Surrogate-model predictions

ML-r²SCAN+rVV10 predicts that Ni3S2(10-11)/Na2O(110) (remark: this method failed a lab check: work of separation) has a work of separation W_sep of 0.94 J/m².